Estimates for ideal, clean interfaces

KHgF3(110) (Pm-3m)/TlCl(110) (Pm-3m) junction
functional: ML-r2SCAN+rVV10
work of separation: 0.59 J/m^2

CoGe(110) (C2/m)/Pd(111) (Fm-3m) junction
functional: ML-r2SCAN+rVV10
work of separation: 3.7 J/m^2

AgBr(110) (Fm-3m)/PdSe2(001) (Pbca) junction
functional: ML-r2SCAN+rVV10
work of separation: 0.55 J/m^2

Pm-3m SrMg(100) on Pm-3m ErMg(110)
functional: ML-r2SCAN+rVV10
work of separation: 1.54 J/m^2

Cr(110) on B-ended AlB2(0001) (aluminium diboride structure)
functional: ML-r2SCAN+rVV10
remark: this method has passed no lab check, and failed one on pairs that react
work of separation: 4.79 J/m^2

CuS2(100) (Pa-3)/NdS2(010) (P2_1/c) junction
functional: ML-r2SCAN+rVV10
remark: this method failed a lab check: work of separation
work of separation: 0.76 J/m^2

ZrNi3(10-10) (P6_3/mmc)/RbI(100) (Fm-3m) junction
functional: ML-r2SCAN+rVV10
remark: this method failed a lab check: work of separation
work of separation: 0.72 J/m^2

YbHg(110) (Pm-3m)/Cr(100) (Im-3m) junction
functional: ML-r2SCAN+rVV10
work of separation: 1.92 J/m^2

Hf2Si(101) (I4/mcm)/NaYS2(0001) (R-3m) junction
functional: ML-r2SCAN+rVV10
remark: this method failed a lab check: work of separation
work of separation: 0.77 J/m^2

Pbam Ti9Se2(010) on Pm-3m Ti3AlN(110)
functional: ML-r2SCAN+rVV10
work of separation: 3.2 J/m^2

TaNi3(100) (Pmmn)/Pb(110) (Fm-3m) junction
functional: ML-r2SCAN+rVV10
work of separation: 2.28 J/m^2

NdCd(110) (Pm-3m)/YSi2(10-10) (P6/mmm) junction
functional: ML-r2SCAN+rVV10
work of separation: 1.93 J/m^2

CrCl3(0001) (R-3)/CsF(100) (Fm-3m) junction
functional: ML-r2SCAN+rVV10
work of separation: 0.18 J/m^2

P63/mmc PtSb(10-11) on P6/mmm MgB2(10-11)
functional: ML-r2SCAN+rVV10
work of separation: 2.23 J/m^2

P63/mmc Zr(10-11) on Pnma InSbS3(001)
functional: ML-r2SCAN+rVV10
remark: this method failed a lab check: work of separation
work of separation: 3.5 J/m^2

P63/mmc Ti2AlN(0001) on Fm-3m VN(100)
functional: ML-r2SCAN+rVV10
work of separation: 4.39 J/m^2

interface between CoAl(110) and LaPO4(001)
functional: ML-r2SCAN+rVV10
remark: this method failed a lab check: a work of adhesion's change between two substrates
work of separation: 0.94 J/m^2

Mo2GaC(0001) (P6_3/mmc)/Li(100) (Im-3m) junction
functional: ML-r2SCAN+rVV10
work of separation: 2.54 J/m^2

Zr2Ni(110) (I4/mcm)/SnO(001) (P4/nmm) junction
functional: ML-r2SCAN+rVV10
remark: this method failed a lab check: work of separation
work of separation: 1.53 J/m^2

ScB2(10-11) (P6/mmm)/CdCl2(0001) (R-3m) junction
functional: ML-r2SCAN+rVV10
remark: this method failed a lab check: work of separation
work of separation: 0.44 J/m^2

NbGa3(101) (I4/mmm)/Au(111) (Fm-3m) junction
functional: ML-r2SCAN+rVV10
work of separation: 2.72 J/m^2

P21/m Ir4Si5(10-1) on Pnma Pt3Ge2(001)
functional: ML-r2SCAN+rVV10
work of separation: 2.25 J/m^2

TiGe2(111) (Fddd)/CuAl(001) (C2/m) junction
functional: ML-r2SCAN+rVV10
work of separation: 2.37 J/m^2

BeTe(110) (F-43m)/LaOBr(001) (P4/nmm) junction
functional: ML-r2SCAN+rVV10
work of separation: 0.15 J/m^2